Compound & Space group & Theory & Spacing of the two lowest CBs [eV] \\
\hline
Bi$_9$H$_{14}$ClHfO & No. 9 & ML-r²SCAN+rVV10 & 0.23 \\
GaTaO$_4$ (gallium tantalate) & No. 82 & ML-r²SCAN+rVV10 & 1.30 \\